Approximate values from a learned model for materials that may not exist (not calculations)

[ML-r2SCAN+rVV10 with HSE06 band edges] P41212 TeO2(101)/C2/m Ga2O3(100): valence-band offset (film minus the substrate) = 0.61 eV
[an ML model of a dielectric-dependent hybrid + SOC] SrSnO3/KTaO3 on AgTa0.25Sb0.75O3(001) (remark: this method failed a lab check): valence-band offset (first layer minus the second layer) = -0.39 eV
[ML-r2SCAN] Ca4ZrNb3 (space group #123): predicted band gap = 0.00 eV
[ML-r2SCAN] CuAuTe (space group Pnma): formation enthalpy = 0.00 eV per atom
[ML-r2SCAN with HSE06 band edges] Na5Nd4Si4O16F (space group #82), vacant O site (Va_O), defect formation energy minimized over growth conditions (remark: further charges may be stable): ΔHf (EF = E_VBM + Eg/2) = 0.01 eV
[ML-r2SCAN] ordered MgGa0.5Al1.5 (space group #166), (11-20) slab: E_vac − EF = 4.00 eV
[ML-r2SCAN] GGG (Gd3Ga5O12): ion-clamped dielectric constant = 3.95
[ML-r2SCAN] ordered MgLaSnTa0.75Nb0.25O7 (space group #10): formation enthalpy = -2.95 eV per atom
[ML-r2SCAN] K7CN2 (space group #12), (31-1) slab: surface energy per unit area = 0.09 J/m2
[ML-r2SCAN] HfZrAs2 (space group P-3m1), (0001) surface: surface energy per unit area = 1.69 J/m2
[ML-r2SCAN+rVV10] Au(001) on LiF(110) (rock salt structure) (remark: this method failed a lab check): ideal work of separation (W_sep) = 0.51 J/m2
[ML-r2SCAN+rVV10] Cs2PdF6 (space group #139): formation enthalpy = -2.37 eV per atom
[ML-r2SCAN] BaCd4Ge3 (space group #123), (101) slab: E_vac − EF = 2.76 eV
[ML-r2SCAN] Ni17Mo2Ir4Rh (space group P213) (remark: without LO-TO splitting): maximum zone-center phonon frequency (no LO-TO splitting) = 314 cm-1
[ML-r2SCAN+rVV10] amorphous Si86Ti7P4Ba3 oxide (remark: a learned potential made the glass): elastic modulus = 61 GPa
[ML-r2SCAN+rVV10] monolayer SnSe2 on TiSe2: work of adhesion W_adh for rigid separation = 0.24 J/m2